Learned estimates of DFT results for real and hypothetical materials (not simulated directly):

ML-r²SCAN run on O6Sr3Y2 (P21, No. 4), (101) facet finished: surface energy σ = 0.89 J m-2
ML-vdW-DF3-opt2 run on AlPt2 (Pnma, No. 62) finished: formation energy per atom = -0.85 eV per atom